Al3MoV [P21/m] / ML-DFT (r2SCAN) / ωp,min: 1.78 eV
Gd2PbPd2 [P4/mbm] / ML-DFT (r2SCAN) / reflectivity at 650 nm: 50.7 %